Rough figures, taken from calculations and perturbed at random

approximate HSE06 run on wurtzite AlN (space group P63mc), Zr on the Al sublattice and a single S atom replacing N on neighbouring sites finished: binding energy (positive if they attract) (S_N(+1) + Zr_Al(0) → S_N–Zr_Al(+1)) = 0.21 eV